rhombohedral Al₃WZr₂ (R-3m, rhombohedral); ML-r2SCAN meta-GGA; bulk modulus: 145 GPa